compound, space group, system, theory, remark, result
Na₂GeIrO₆, P2₁/c, point defect Pt_Ge, ML-HSE06, further charges may be stable, ε(+1/0) − E_v 0.6 eV
Cu₂GeSiO₆, Pmma, -, ML-r2SCAN+U, -, hole eff. mass 6 m_e
β-Al₀.₇₅In₀.₂₅GaO₃/β-Al₁.₅In₀.₂₅Ga₀.₂₅O₃ heterojunction on β-In₀.₂₅Ga₁.₇₅O₃(010), -, -, an ML model of a dielectric-dependent hybrid+SOC, this method failed a lab check, valence band offset ΔE_v (positive if lower in β-Al₁.₅In₀.₂₅Ga₀.₂₅O₃) 0.2 eV
RbGd₂Ag₃S₅, Pm, -, ML-r2SCAN+rVV10, -, formation energy per atom -1.4 eV/atom
amorphous Si60Al38Pd2 oxynitride with 30% N, -, -, ML-r2SCAN+rVV10, a learned potential made the glass, ρ 2.9 g/cm3
CsS(011) on a RuAl₂(111) substrate, -, -, ML-r2SCAN+rVV10, this method failed a lab check, ideal work of separation 0.7 J m-2
HfTiO4, P-1, interstitial As, "an ML model of the study of a defect (r2SCAN, against HSE06's band edges, with one trapped carrier's self-interaction removed)", further charges may be stable, mid-gap defect formation energy in the most favourable chemical-potential limit 3.2 eV
yavapaiite-type BaHf(PO₄)₂, -, point defect La_Ba, ML-r2SCAN with HSE06 band edges, further charges may be stable, ε(0/-1) − E_v 6.1 eV
Ba₃ZnO₄, Cm, (401) slab, ML-r2SCAN, -, E_surf 0.5 J m-2
monolayer PdSe₂/Sn(100), -, -, ML-r2SCAN+rVV10 with HSE06 band edges, this method failed a lab check, Schottky barrier to the conduction band 0.7 eV
Co₃GaN, Pm3̄m, -, ML-PBEsol, -, G 100 GPa
crystalline Hf3WN4 on amorphous Al2O3, -, -, ML-r2SCAN, a learned potential made the glass, unrelaxed work of adhesion 1.1 J m-2